Machine-learning estimates, not calculations

formula  theory  remark  work per unit area to separate the interface into two free surfaces [J m-2]
Cmcm ZrSi(010) on P-43m Cu3TaS4(100)  ML-r²SCAN+rVV10  this method failed a lab check: work of separation  1.26